Ge4Sb6Ir7Rh7 [R-3m]
functional: ML-r2SCAN+rVV10
bulk modulus B0: 202 GPa